amorphous Si42Ge33Ta25 oxide / ML-r²SCAN+rVV10 (remark: a learned potential made the glass) / modulus of elasticity in tension 62 GPa
AgY<sub>5</sub>Se<sub>8</sub> (I-42d, no. 122), vacant silver site / ML-HSE06 hybrid DFT (remark: further charges may be stable) / acceptor ionization energy (0/1−) 0.11 eV
amorphous Fe62B28Hf10 / ML-r2SCAN meta-GGA (remark: a learned potential made the glass; the modulus is about 15% above a fully relaxed glass's) / modulus of elasticity in tension 181 GPa
NaCr5S8 (Cm) / ML-r2SCAN meta-GGA / rigidity modulus 35.4 GPa
Bi<sub>2</sub>Ge<sub>3</sub>O<sub>9</sub> (P6<sub>3</sub>/m, no. 176) / ML-HSE06 hybrid DFT / high-frequency dielectric constant ε<sub>∞</sub> 3.55
RbKTl2O2 (Cm), Rb vacancy, in the growth that favours it most / ML-r²SCAN with HSE06 band edges (remark: further charges may be stable) / defect formation energy at mid-gap 0.51 eV
Cu<sub>5</sub>V<sub>2</sub>Nb<sub>3</sub>Ca<sub>10</sub> (I4/mmm, no. 139) / ML-r2SCAN meta-GGA / ω<sub>p</sub> 1.99 eV
amorphous 84.5HfO<sub>2</sub>·7Al<sub>2</sub>O<sub>3</sub>·8.6SrO / ML-r²SCAN+rVV10 (remark: a learned potential made the glass) / per-atom formation energy -3.66 eV per atom
Mg<sub>2</sub>F<sub>5</sub> (P-1, no. 2) / ML-r2SCAN meta-GGA / bulk modulus B 61 GPa
BaIn2(V2O7)2 (C2/c) / ML-r²SCAN+U and HSE06 / low-frequency dielectric constant 10.0
a-Hf<sub>0.9</sub>Mg<sub>0.1</sub>O<sub>1.38</sub>N<sub>0.35</sub>–InP interface / ML-r²SCAN with hybrid band edges (remark: a learned potential made the glass; this method failed a lab check) / electron barrier height 2.22 eV
1L-MoSSe (Se side down) on a NbN(100) electrode / ML-r²SCAN+rVV10 with HSE06 band edges (remark: this method failed a lab check) / n-type Schottky barrier height 0.35 eV
junction between AlP and AlGaAs (Al fraction 0.4375) on GaAs(001) / ML-HSE06 + spin-orbit coupling (remark: this method failed a lab check) / valence band offset E<sub>v</sub>(first layer) − E<sub>v</sub>(second layer) -0.68 eV
GdB<sub>6</sub>/c-BN(001) interface / ML-r²SCAN with HSE06 band edges (remark: this method failed a lab check; 4f levels left out) / n-type Schottky barrier height 2.78 eV
CeK<sub>2</sub>Se<sub>3</sub> (P2<sub>1</sub>/m, no. 11), (001) surface / ML-r²SCAN+rVV10 / VBM depth below vacuum 3.68 eV
Pb<sub>2</sub>CaSb<sub>2</sub> (R-3m, no. 166) / ML-r2SCAN meta-GGA / ω<sub>p</sub> 1.06 eV
TiY<sub>2</sub>S<sub>5</sub> (Pnma, no. 62) / ML-r²SCAN+rVV10 / ΔE<sub>f</sub> -2.08 eV per atom
Y<sub>2</sub>BaTe<sub>4</sub> (Cmcm, no. 63) / ML-r²SCAN and r²SCAN+rVV10 / high-frequency dielectric constant ε<sub>∞</sub> 7.59
Hf7Sn(GeN2)16 (C2) / ML-r²SCANh / ΔE<sub>f</sub> -0.62 eV per atom
Mg<sub>3</sub>ScY<sub>4</sub> (P4/mmm, no. 123), (110) surface / ML-r2SCAN meta-GGA / workfunction 3.47 eV
Re/GaN(000-1) interface / ML-r²SCAN with HSE06 band edges (remark: this method failed a lab check) / n-type Schottky barrier height 0.84 eV
PuSc<sub>2</sub>K<sub>3</sub>Se<sub>6</sub> (C2/m, no. 12) / ML-r²SCAN+rVV10 / ΔE<sub>f</sub> -1.87 eV per atom
Sn<sub>2</sub>InCuCo<sub>2</sub>Mn<sub>2</sub>Ca (Amm2, no. 38), (010) surface / ML-r2SCAN meta-GGA / workfunction 3.74 eV
amorphous 49.4ZnO·15.6Ga<sub>2</sub>O<sub>3</sub>·14.3In<sub>2</sub>O<sub>3</sub>·20.8PbO / ML-r²SCAN+rVV10 (remark: a learned potential made the glass) / modulus of elasticity in tension 75 GPa